Machine-learning estimates, not calculations

According to estimated HSE06, Au on Si's site next to Sn on Si's site in diamond cubic Si (Fd-3m) (remark: shallow levels aren't counted) has a 0/-1 ionization level above the VBM of 0.67 eV. According to ML-predicted HSE06, B on Al's site next to Sn on Al's site in alpha-Al2O3 (R-3c) (remark: shallow levels aren't counted) has a +2/+1 level relative to the VBM of 0.39 eV. At the estimated HSE06 level, Sr at an Al site paired with an extra, interstitial H atom in rhombohedral LaAlO3 shows a binding energy (positive if they attract) (between neutral defects) of 5.07 eV. At the surrogate HSE06 level, a vacancy of N next to interstitial Na in wurtzite GaN (P63mc) shows a binding energy (positive if they attract) (Fermi level at mid-gap) of -0.14 eV. At the surrogate HSE06 level, the Ca_Al-P_N complex in wurtzite AlN shows a binding energy (attraction positive) for Ca_Al(+1) + P_N(+3) + h⁺ → Ca_Al–P_N(+5) of 3.12 eV. According to ML-HSE06, an extra N atom between lattice sites immediately neighbouring a vacancy on the O sublattice in monoclinic HfO2 (P21/c) (remark: shallow levels aren't counted) has a +3/+1 thermodynamic level (from VBM) of 1.59 eV. At the ML-predicted HSE06 level, the 1NN complex of the Be interstitial with an interstitial Co atom in zinc-blende GaAs (F-43m) shows a complex binding energy with E_F at mid-gap of -0.31 eV. At the surrogate HSE06 level, an extra, interstitial K atom beside substitutional P on the O sublattice in wurtzite ZnO shows a binding energy (positive if they attract) (between neutral defects) of 1.82 eV. According to estimated r2SCAN, W migration by the interstitial mechanism in TiO2 (I41/amd) (anatase, charge +3) has a migration enthalpy of 1.82 eV. At the ML-r2SCAN level, copper migration by the vacancy mechanism in Y2O3 (Ia-3) (bixbyite, on Y's site, paired with a vacancy of Y, charge -5) shows a migration barrier of 2.17 eV. At the ML-HSE06 level, the nearest-neighbour pair of the O interstitial and an extra Fe atom between lattice sites in baddeleyite (ZrO2) shows a binding energy of the -1 complex of 0.72 eV. At the surrogate HSE06 level, Lu at a site normally held by Ga and the W-on-Ga substitution on neighbouring sites in β-Ga2O3 (remark: shallow levels aren't counted) shows a +3/+2 charge-state transition energy above the VBM of 1.79 eV. At the ML-predicted HSE06 level, the La_Si-Ti_Si pair in beta-Si3N4 (remark: shallow levels aren't counted) shows an energy of the -1/-2 transition above the valence band top of 4.24 eV. At the surrogate HSE06 level, Cl on Ge's site next to interstitial Be in Ge-I shows an energy released by the reaction Cl_Ge(0) + Be_i(0) → Cl_Ge–Be_i(0) of 1.76 eV. At the ML-predicted HSE06 level, a complex of yttrium in place of one indium atom and interstitial potassium in CuAu-I ordered InGaAs2 (P-4m2) (an ordered alloy) shows a binding energy for E_F pinned at the conduction band's bottom of 0.06 eV. According to ML-HSE06, a complex of N replacing an As atom and Zn at a B site in cubic BAs (remark: shallow levels aren't counted) has a position of the +1/-1 level above the VBM of 0.1 eV.